Surrogate-model predictions

ML-predicted HSE06 hybrid DFT predicts that a pair made of a Cu interstitial and a Cu interstitial in monoclinic HfO₂ (space group P2₁/c, #14) (remark: shallow levels aren't counted) has a (2+/0) transition level above the valence band of 4.41 eV.